Machine-learning estimates, not calculations

Compound & System & Theory & Binding energy (positive if they attract) (between neutral defects) [eV] \\
\hline
monoclinic HfO2 & complex of Nb occupying one Hf site and Nb substituting for Hf at nearest-neighbour separation & estimated HSE06 & 0.13 \\